Task: estimate the ML-r²SCAN with hybrid band edges result for a-Hf0.8Si0.2O1.2 on a silicon substrate (remark: a learned potential made the glass; this method failed a lab check).
Answer: conduction band discontinuity (barrier for electrons) 1.6 eV

Task: estimate the ML-r²SCAN+rVV10 result for the La3ThO6I(170) surface (Cmcm, orthorhombic).
Answer: surface energy 0.9 J m-2

Q: What does ML-r²SCANh give for LaZrSbO6 (P-31c)?
A: The static εr is 17.

Q: What does ML-DFT (r2SCAN) give for FeZrTe (F-43m, cubic) (remark: without LO-TO splitting)?
A: The highest-frequency Γ mode without LO–TO splitting is 245 cm-1.

Task: estimate the ML-r²SCAN+rVV10 result for CF3 (I23, cubic).
Answer: formation enthalpy -1.8 eV atom⁻¹

Task: estimate the ML-DFT (r2SCAN) result for MgCoIr2Pt2Rh2 (P4/mmm, tetragonal).
Answer: G-modulus 123 GPa

Q: What does ML-DFT (r2SCAN) give for Zr6AuBi (Pm-3, cubic)?
A: The G-modulus is 58 GPa.

Task: estimate the ML-DFT (r2SCAN) result for the LuZnRh2(101) surface (P4/mmm, tetragonal).
Answer: vacuum work function 4.0 eV

Q: What does ML-r²SCAN+rVV10 give for titanium monotelluride (P-1, triclinic)?
A: The formation enthalpy is -0.8 eV atom⁻¹.

Task: estimate the ML-r²SCAN with HSE06 band edges result for interstitial sulfur in RbCrP2S7 (C2, monoclinic) (at the chemical potential limit most favorable to the defect) (remark: further charges may be stable).
Answer: defect formation energy at mid-gap 0.8 eV

Q: What does ML-r²SCAN+rVV10 give for amorphous Al46La26Ta16Hf12 oxide (remark: a learned potential made the glass)?
A: The ρ is 5.9 g/cm3.

Task: estimate the ML-hybrid DFT (HSE06) result for Sr2Mn2Fe2SiGe3 (P-1, triclinic).
Answer: predicted electronic band gap 0.0 eV

Task: estimate the ML-DFT (r2SCAN) result for a-In22Ge39Te39 (at.%) (remark: a learned potential made the glass).
Answer: static dielectric constant 30

Q: What does ML-DFT (r2SCAN) give for Zr3Si2 on 3C-SiC(110)?
A: The interface energy E_int is 2.1 J m-2.

Task: estimate the ML model of a dielectric-dependent hybrid + spin-orbit coupling result for the interface of β-Ga2O3 with β-Al0.75In0.5Ga0.75O3, strained to β-Al0.25Ga1.75O3 (001) (remark: this method failed a lab check).
Answer: CBO (β-Al0.75In0.5Ga0.75O3 − β-Ga2O3) 0.0 eV

Q: What does ML-r²SCAN+rVV10 with HSE06 band edges give for P4mm BaTiO3(100) on R-3m ScOF(0001)?
A: The VBO (BaTiO3 − ScOF) is 1.1 eV.

Q: What does ML-r²SCAN+rVV10 give for zirconium (0001) in contact with Al-terminated 211 MAX-type Ti2AlN (0001) (remark: this method failed a lab check)?
A: The work of separation is 3.5 J m-2.

Q: What does ML-DFT (r2SCAN) give for the Ra9O10(10-3) surface (P-1, triclinic)?
A: The sulfur adsorption energy calculated with the r²SCAN functional is -1.1 eV.

Task: estimate the ML-r²SCAN+rVV10 result for a-(SiO2)0.437(SnO2)0.333(In2O3)0.149(WO3)0.08 (remark: a learned potential made the glass).
Answer: formation energy E_f -2.2 eV atom⁻¹

Task: estimate the ML-DFT (r2SCAN) result for Na3Cd11 (Immm, orthorhombic) (remark: without LO-TO splitting).
Answer: highest-frequency Γ mode without LO–TO splitting 165 cm-1

Q: What does ML-DFT (r2SCAN) give for Ta6Al3CN2 (R3m, rhombohedral)?
A: The room-temperature resistivity is 32 μΩ cm.

Task: estimate the ML-DFT (r2SCAN) result for the (101) surface of Cr3Rh4Ir (I4/mmm).
Answer: vacuum work function 4.3 eV

Q: What does ML-DFT (r2SCAN) give for a-(La2O3)0.653(ZrO2)0.347 (remark: a learned potential made the glass)?
A: The static dielectric constant is 26.

Task: estimate the ML-hybrid DFT (HSE06) result for N11TiW12O48 (Cmmm, orthorhombic).
Answer: predicted electronic band gap 0.0 eV